Surrogate-model predictions

The Be_Hf substitutional defect as a nearest neighbour of Mg occupying one Hf site in o-HfO2 in Pca21 was studied in ML-estimated HSE06, where its binding energy for all-neutral constituents equals 1.94 eV.